# A fitted model's guesses for materials that may not exist

formula; space group; functional; onset of direct absorption at 1 per μm [eV]
monoclinic VBaO4F; C2/m, no. 12; ML-r2SCAN shifted to the HSE06 gap; 4.6
orthorhombic MnMgRb4Te2Se8; P212121, no. 19; ML-r2SCAN+rVV10 shifted to the HSE06 gap; 2.0
rhombohedral KTl2CeCl6 (potassium thallium cerium chloride); R3, no. 146; ML-r2SCAN+rVV10 shifted to the HSE06 gap; 6.0
triclinic C13H8AuTe2NO; P-1, no. 2; ML-r2SCAN+rVV10 shifted to the HSE06 gap; 1.7
KNb(VO4)2; C2/c; ML-r2SCAN shifted to the HSE06 gap; 4.2
tetragonal BeLi2SiO4; I-4, no. 82; ML-r2SCAN shifted to the HSE06 gap; 8.5
monoclinic Ca3SrTe4 (calcium strontium telluride); P21/m, no. 11; ML-r2SCAN+rVV10 shifted to the HSE06 gap; 3.2
orthorhombic BiAgTe2 (bismuth silver telluride); Pnma, no. 62; ML-r2SCAN+rVV10 shifted to the HSE06 gap; 1.3
trigonal NiPbIO6; P312, no. 149; ML-r2SCAN shifted to the HSE06 gap; 1.6
trigonal AuPaCsS8I; P-3m1, no. 164; ML-r2SCAN+rVV10 shifted to the HSE06 gap; 2.2
Zn2Mn3O8; Pmn21; ML-r2SCAN+U shifted to the HSE06 gap; 3.3
tetragonal Ta3Rb4PO12; P4bm, no. 100; ML-r2SCAN shifted to the HSE06 gap; 5.1
monoclinic Ir4Ca8IBr3O12; Pc, no. 7; ML-r2SCAN+U+rVV10 shifted to the HSE06 gap; 2.6
monoclinic KRb3Mg2Ge2 (potassium rubidium magnesium germanide); Pm, no. 6; ML-r2SCAN shifted to the HSE06 gap; 0.9
trigonal Cr3Rb2KS6O24; P-3, no. 147; ML-r2SCAN+U shifted to the HSE06 gap; 4.6
monoclinic Na2BiScO4 (sodium bismuth scandium oxide); P2/m, no. 10; ML-r2SCAN shifted to the HSE06 gap with spin–orbit coupling; 3.2
NaCN; Pnma; ML-r2SCAN shifted to the HSE06 gap; 7.4
monoclinic BiGa3Se6 (bismuth gallium selenide); P21/m, no. 11; ML-r2SCAN+rVV10 shifted to the HSE06 gap; 1.8
tetragonal Mn3Lu2Ge2O11; I4/mmm, no. 139; ML-r2SCAN+U shifted to the HSE06 gap; 1.9
VSO2F6; R3; ML-r2SCAN+rVV10 shifted to the HSE06 gap; 4.3
monoclinic Cs2LiRhF6 (cesium lithium rhodium fluoride); C2/m, no. 12; ML-r2SCAN+U shifted to the HSE06 gap; 5.1
Ca4Zr3O10; Pbca; ML-r2SCAN shifted to the HSE06 gap; 5.8
cubic Cs2NbBr6 (cesium niobium bromide); Fm-3m, no. 225; ML-r2SCAN+rVV10 shifted to the HSE06 gap; 1.5
monoclinic Ca2AuO3 (calcium gold oxide); C2/m, no. 12; ML-r2SCAN+rVV10 shifted to the HSE06 gap; 2.2